Approximate values from a learned model for real and hypothetical materials (not first-principles results):

With an ML model of the study of a defect (r²SCAN+rVV10, against HSE06's band edges), we obtain for interstitial Li in In3GaP4 (space group P-43m) (remark: further charges may be stable) a defect's formation energy in mid-gap, under the growth that favours it of 0.1 eV.